Predictions of a model fitted to DFT for known or invented materials (not simulated directly).

With ML-HSE06 + spin-orbit coupling, we obtain for GaAs<sub>1−x</sub>Sb<sub>x</sub> (x = 0.5)/Zn<sub>x</sub>Cd<sub>1−x</sub>Se (x = 0.0625) grown on InP(001) (remark: this method failed a lab check) a valence band offset of the first layer with respect to the second layer of 1.13 eV. With ML-r2SCAN, we obtain for amorphous Si<sub>0.81</sub>Ta<sub>0.19</sub>O<sub>x</sub>N<sub>y</sub> (N/(N+O) = 0.11) (remark: a learned potential made the glass) a formation energy of -2.66 eV/atom. With ML-r2SCAN, we obtain for Na2Os2O7 in Imma a predicted electronic band gap of 0.00 eV. With ML-HSEsol, we obtain for Na<sub>8</sub>HgSn<sub>11</sub>Br<sub>32</sub> in C2/m, #12 a predicted electronic band gap of 2.37 eV. Calculations on NaI(110)/CuInSe<sub>2</sub>(110) with ML-r2SCAN+rVV10 with HSE06 band edges yield a valence band offset of the film with respect to the substrate of -1.52 eV. Calculations on KSnPS<sub>4</sub> in P2<sub>1</sub>/c, #14 with ML-r2SCAN yield a m<sub>e</sub>* of 0.92 m_0. Calculations on amorphous Y45Ti32Si23 oxide with ML-r2SCAN (remark: a learned potential made the glass) yield a predicted band gap E<sub>g</sub> including band-tail states of 3.41 eV. With ML-PBEsol, we obtain for TmCoGe<sub>2</sub> in Cmcm, #63 a G-modulus of 44.5 GPa. With ML-r2SCAN, we obtain for MgIr<sub>4</sub>Zn<sub>2</sub>Ge in P4/mmm, #123 an electrical resistivity at 300 K of 4.20 uOhm cm. Calculations on Ag(BrH<sub>3</sub>)<sub>2</sub>F·2NH<sub>3</sub> in Pnna, #52 with ML-r2SCAN+rVV10 yield an E<sub>f</sub> of -0.57 eV/atom. With ML-r2SCAN+rVV10 with HSE06 band edges, we obtain for La<sub>2</sub>Si<sub>2</sub>O<sub>7</sub>(011) covered by PtSe<sub>2</sub>(0001) (remark: this method failed a lab check) an electron Schottky barrier of 5.45 eV. Calculations on the (010) surface of BiSbTe2Se2 in Cm with ML-r2SCAN+rVV10 yield a γ<sub>surf</sub> of 0.46 J/m2. With ML-r2SCAN+rVV10, we obtain for amorphous C91La9 oxide (remark: a learned potential made the glass) a formation energy of -2.28 eV/atom. With ML-r2SCAN with hybrid band edges, we obtain for amorphous Ta<sub>0.8</sub>Sm<sub>0.2</sub>O<sub>2.3</sub>/GaN (remark: a learned potential made the glass; this method failed a lab check; 4f levels left out) a conduction band offset (CBO, barrier for electrons) of 1.44 eV. With an ML model of an optimally tuned hybrid with spin-orbit coupling, we obtain for Ti<sub>7</sub>GeO<sub>16</sub> in Immm, #71 a predicted electronic band gap of 3.37 eV. With ML-r2SCAN+D4, we obtain for the (100) SnSCl surface in C2/m, #12 an ionization potential of 6.32 eV.